Task: estimate the ML-r²SCAN result for GeNa$_{6}$Sb (No. 152).
Answer: imaginary part of the dielectric function at 633 nm 10.6

Q: What does ML-r²SCAN give for Ti9FeCo7P8 (Pmmn)?
A: The imaginary part of the dielectric function at 633 nm is 25.1.

Task: estimate the ML-r²SCAN result for Sc$_{3}$Mg$_{10}$N$_{2}$ (No. 166).
Answer: imaginary part of the dielectric function at 633 nm 15.2

Task: estimate the ML-r²SCAN result for La$_{2}$Pt$_{4}$GaAs$_{3}$ (No. 115).
Answer: imaginary part of the dielectric function at 633 nm 14.4